At the ML-HSE06 level, Mg3Y2P4(10-2) surface (space group P2/m) (from the bulk band edges) shows a valence band maximum below the vacuum level of 4.35 eV.